Machine-learning estimates, not calculations

- cubic RuAl(100) deposited on orthorhombic BaTiO3(100): estimated r²SCAN+rVV10 (remark: this method failed a lab check: work of separation) work of separation W_sep 2.63 J/m^2